Estimates from a network trained on simulations for materials that may not exist

## PdReIn4Y3Ba [No. 123]
ML-r2SCAN results
interband ε2 (1 eV): 31.5

## In2SnSe [R3m]
ML-r²SCAN+rVV10 results
interband ε2 (1 eV): 10.5